Li2ThS3 (Fddd), (115) surface by ML-r2SCAN+rVV10 => ionisation energy 5.6 eV
orthorhombic SrIrGa3 (Cmcm, orthorhombic) by ML-r²SCAN => predicted band gap E_g 0.0 eV
Nb5Cu4 (I4/mmm), (107) surface by ML-r²SCAN => surface formation energy 2.2 J m-2
monoclinic SrMgTi2O6 (C2/c, monoclinic) by ML-r²SCAN => m_e* 8 mₑ